Compound & Functional & n-type Schottky barrier [eV] \\
\hline
nickel(001)/matlockite-structured bismuth oxychloride (001) stack & ML-r²SCAN+rVV10 with HSE06 band edges & -0.1 \\
titanium nitride (001)/zircon-structured zirconium silicate (100) stack & ML-r²SCAN+rVV10 with HSE06 band edges & 1.2 \\
chromium(110)/calcite-structured magnesium carbonate (10−14) stack & ML-r²SCAN+rVV10 with HSE06 band edges & 2.3 \\
cadmium(0001)/SnO2-terminated cubic perovskite-structured barium stannate (001) stack & ML-r²SCAN+rVV10 with HSE06 band edges & -0.2 \\
Au(111) on Y2O3(110) (bixbyite structure) & ML-r²SCAN+rVV10 with HSE06 band edges & 3.3 \\
Re(0001) on NaF(110) (rock salt structure) & ML-r²SCAN+rVV10 with HSE06 band edges & 3.3 \\
iridium(111)/berlinite-structured gallium phosphate (01−12) stack & ML-r²SCAN+rVV10 with HSE06 band edges & 2.8 \\
In(101) on LiAlO2(100) (γ-LiAlO2 structure) & ML-r²SCAN+rVV10 with HSE06 band edges & 2.1 \\
Pb(001) on Si2N2O(010) (sinoite structure) & ML-r²SCAN+rVV10 with HSE06 band edges & 4.2 \\
cadmium(0001)/rutile-structured magnesium fluoride (101) stack & ML-r²SCAN+rVV10 with HSE06 band edges & 2.6 \\
titanium aluminide (101)/Ca-terminated orthorhombic perovskite-structured calcium titanate (010) stack & ML-r²SCAN+rVV10 with HSE06 band edges & 0.2 \\
rhodium(111)/fluorite-structured strontium fluoride (110) stack & ML-r²SCAN+rVV10 with HSE06 band edges & 4.4 \\
palladium(111)/wurtzite-structured aluminum nitride (11−20) stack & ML-r²SCAN+rVV10 with HSE06 band edges & 3.4 \\
platinum(001)/lithiophosphate-structured lithium phosphate (110) stack & ML-r²SCAN+rVV10 with HSE06 band edges & 5.2 \\
Y(0001) on AlF3(01−12) (rhombohedral trifluoride structure) & ML-r²SCAN+rVV10 with HSE06 band edges & 2.5 \\
gold(001)/rock salt-structured sodium fluoride (110) stack & ML-r²SCAN+rVV10 with HSE06 band edges & 4.5 \\
sodium(110)/B-type pentoxide-structured niobium pentoxide (111) stack & ML-r²SCAN+rVV10 with HSE06 band edges & 0.2 \\
zirconium(0001)/zirconia(001) (baddeleyite type) stack & ML-r²SCAN+rVV10 with HSE06 band edges & 0.9 \\
cadmium(0001)/scheelite-structured barium tungstate (001) stack & ML-r²SCAN+rVV10 with HSE06 band edges & 1.9 \\
ruthenium(0001)/fluorite-structured calcium fluoride (110) stack & ML-r²SCAN+rVV10 with HSE06 band edges & 4.3 \\
Sb(0001) on BiOCl(001) (matlockite structure) & ML-r²SCAN+rVV10 with HSE06 band edges & 0.1 \\
Sb(0001) on ZrO2(001) (tetragonal zirconia structure) & ML-r²SCAN+rVV10 with HSE06 band edges & 1.4 \\
iridium(111)/orthorhombic perovskite-structured calcium titanate (100) stack & ML-r²SCAN+rVV10 with HSE06 band edges & 0.5 \\
ruthenium(0001)/spinel-structured zinc aluminate (001) stack & ML-r²SCAN+rVV10 with HSE06 band edges & 2.7 \\
copper(001)/rock salt-structured strontium oxide (001) stack & ML-r²SCAN+rVV10 with HSE06 band edges & 2.2 \\
Ir(001) on BaF2(111) (fluorite structure) & ML-r²SCAN+rVV10 with HSE06 band edges & 4.2 \\
molybdenum(110)/A-type sesquioxide-structured lanthanum oxide (0001) stack & ML-r²SCAN+rVV10 with HSE06 band edges & 1.3 \\
gold(111)/orthorhombic perovskite-structured lanthanum indate (010) stack & ML-r²SCAN+rVV10 with HSE06 band edges & 2.6 \\
platinum(111)/ZrO2-terminated cubic perovskite-structured barium zirconate (001) stack & ML-r²SCAN+rVV10 with HSE06 band edges & 2.5 \\
bismuth(0001)/fluorite-structured barium fluoride (110) stack & ML-r²SCAN+rVV10 with HSE06 band edges & 4.6 \\
CuZn(110) on WO3(001) (monoclinic tungsten trioxide structure) & ML-r²SCAN+rVV10 with HSE06 band edges & 0.2 \\
NiAl(110) on Ta2O5(111) (B-type pentoxide structure) & ML-r²SCAN+rVV10 with HSE06 band edges & 0.9 \\